Predictions of a model fitted to DFT for possibly hypothetical materials.

Calculations on amorphous Ti0.8Er0.2O1.63N0.18 on AlGaAs2 with ML-r2SCAN with hybrid band edges (remark: a learned potential made the glass; this method failed a lab check; 4f levels left out) yield a conduction band offset (CBO, barrier for electrons) of -0.07 eV.
With ML-r2SCAN with hybrid band edges, we obtain for a film of amorphous Zr0.9P0.1O2.05 on GaN (remark: a learned potential made the glass; this method failed a lab check) a conduction band offset (CBO, barrier for electrons) of 1.60 eV.
With ML-r2SCAN with hybrid band edges, we obtain for a film of amorphous Cu0.6Al0.4O0.73P0.31 on 4H-SiC (remark: a learned potential made the glass; this method failed a lab check) a conduction band offset (CBO, barrier for electrons) of 0.33 eV.
Calculations on a film of amorphous Ge0.6Hf0.4S2 on InAs with ML-r2SCAN with hybrid band edges (remark: a learned potential made the glass; this method failed a lab check) yield a conduction band offset (CBO, barrier for electrons) of 2.48 eV.